# Predictions of a model fitted to DFT for real and hypothetical materials (not simulated directly)

amorphous As38Sb9Te53 by ML-HSE06 (remark: a learned potential made the glass) -> estimated bandgap without tail states 1.30 eV